Surrogate-model predictions

{"compound": "trigonal La₂O₃ (0001)/rhombohedral YI₃ (0001)", "method": "estimated r2SCAN+rVV10", "work of separation (WoS) [J/m2]": 0.26}
{"compound": "NaCl-type PaN (100)/tetragonal AlInAs₂ (100) [zincblende (110)]", "method": "estimated r2SCAN+rVV10", "remark": "this method failed a lab check: work of separation", "work of separation (WoS) [J/m2]": 1.53}
{"compound": "face-centered cubic Pt (110)/rhombohedral NaTmS₂ (10-14)", "method": "estimated r2SCAN+rVV10", "remark": "this method failed a lab check: work of separation", "work of separation (WoS) [J/m2]": 2.15}
{"compound": "NaCl-type NaI (100)/hexagonal PrBr₃ (11-20)", "method": "estimated r2SCAN+rVV10", "work of separation (WoS) [J/m2]": 0.15}